# Surrogate-model predictions for real and hypothetical materials (not calculations)

[ML-r2SCAN meta-GGA] Zr5GeP2 in I4/mcm: abs. cross section per particle volume (small sphere in water, 400–700 nm) = 16.2 μm²/μm³
[ML-r2SCAN meta-GGA] YPdTlGe2 in I-4m2: abs. cross section per particle volume (small sphere in water, 400–700 nm) = 14.2 μm²/μm³
[ML-r2SCAN meta-GGA] Sr3Zn3Si2 in Cmcm: abs. cross section per particle volume (small sphere in water, 400–700 nm) = 19.6 μm²/μm³
[ML-r2SCAN meta-GGA] Ti10In3Cu2Ni9 in P213: abs. cross section per particle volume (small sphere in water, 400–700 nm) = 11.6 μm²/μm³
[ML-r²SCAN+rVV10] Ba2MgTe3Bi4 in C2/m: abs. cross section per particle volume (small sphere in water, 400–700 nm) = 11.5 μm²/μm³
[ML-r2SCAN meta-GGA] BaGe2LaNi in P4/mmm: abs. cross section per particle volume (small sphere in water, 400–700 nm) = 17.3 μm²/μm³
[ML-r2SCAN meta-GGA] TiPd2Al in Amm2: abs. cross section per particle volume (small sphere in water, 400–700 nm) = 15.4 μm²/μm³
[ML-r2SCAN meta-GGA] Ir4Al in I4/m: abs. cross section per particle volume (small sphere in water, 400–700 nm) = 8.11 μm²/μm³